Task: estimate the ML-DFT (r2SCAN) result for Ba4GdPd3O12 in C2/m.
Answer: saturation magnetisation μ_0M_s 0.262 T